Estimated by a model fitted to DFT

At the ML-predicted hybrid DFT (HSE06) level, vanadium interstitial migration in rutile GeO2 (charge state +1) shows a migration barrier of 1.01 eV.
At the estimated r2SCAN level, the Ta_Ti–V_Ti complex in charge state -3 in TiO2 (rutile) shows a hopping barrier for long-range diffusion of 2.45 eV.
At the estimated r2SCAN level, interstitial Ta atoms in charge state +5 in WS2 (bulk 2H) shows a migration barrier of 1.43 eV.
At the ML-estimated r2SCAN level, W_i carrying total charge +1 in Y3Al5O12 (garnet) shows a diffusion barrier of 1.19 eV.
At the ML-r2SCAN level, Cu on interstitial sites in charge state 0 in monoclinic HfO2 shows an energy barrier for diffusion (excluding formation) of 1.91 eV.
At the ML-r2SCAN level, Ni migration by the vacancy mechanism in C in Fd-3m (diamond-cubic, on C's site, paired with a vacancy of C, charge +1) shows a migration barrier of 6.83 eV.
According to ML-predicted r2SCAN, vacancy-mediated Ni_C (V_C partner) [-2] in 4H-SiC has a hopping barrier for long-range diffusion of 3.95 eV.
At the estimated r²SCAN level, interstitial vanadium diffusion in tetragonal ZrO2 in P42/nmc (2+ charge state) shows a migration barrier of 2.35 eV.
According to surrogate r2SCAN, interstitially diffusing As in the +3 charge state in WSe2 (bulk 2H) has a long-range migration barrier of 1.44 eV.
According to ML-predicted r2SCAN, I migration by the interstitial mechanism in In2O3 in Ia-3 (bixbyite, charge +3) has an activation energy for migration of 1.46 eV.
According to estimated r2SCAN, Co(N) diffusing via V(N) in WC-type TaN has a migration energy of 4.78 eV.
At the ML-estimated r2SCAN level, N_int in the 0 charge state in CdTe in F-43m (zinc-blende) shows a migration enthalpy of 0.82 eV.
According to estimated r2SCAN, Fe on interstitial sites [+1] in LaAlO3 (rhombohedral) has an activation energy for migration of 1.78 eV.
At the ML-r2SCAN level, the Ru interstitial in the +1 charge state in Cu2O in Pn-3m (cuprite) shows a migration energy of 0.96 eV.
According to ML-estimated r2SCAN, the Pt interstitial carrying total charge +1 in ZnS in F-43m (zinc-blende) has a migration barrier of 0.41 eV.
At the ML-predicted r2SCAN level, Re in interstitial configuration, q = +4 in GaN in P63mc (wurtzite) shows a migration barrier of 1.7 eV.
According to ML-estimated HSE06, interstitial Ge atoms carrying total charge +2 in SnO2 (rutile) has a hopping barrier for long-range diffusion of 1.1 eV.
At the ML-HSE06 level, the As_Se–V_Se complex in the -1 charge state in zinc-blende ZnSe shows a rate-limiting migration barrier of 2.43 eV.
According to ML-predicted r2SCAN, the Sn interstitial with charge 0 in YOF in R-3m (rhombohedral) has a diffusion barrier of 1.36 eV.
At the ML-HSE06 level, diffusing P interstitials carrying total charge 0 in GaAs (zinc-blende) shows an energy barrier for diffusion (excluding formation) of 0.73 eV.
At the ML-estimated r2SCAN level, migration of interstitial Re in SrTiO3 in I4/mcm (tetragonal, charge +2) shows a diffusion barrier of 2.04 eV.
At the ML-estimated r2SCAN level, Br on interstitial sites in charge state -1 in germanium shows a kinetic barrier to long-range diffusion of 1.09 eV.
According to ML-HSE06, vacancy-assisted Ru on Si sites (with V_Si) [-1] in silicon has an activation energy for migration of 1.49 eV.
At the ML-estimated r2SCAN level, Lu_int with charge +3 in rhombohedral LiTaO3 shows a migration enthalpy of 2.75 eV.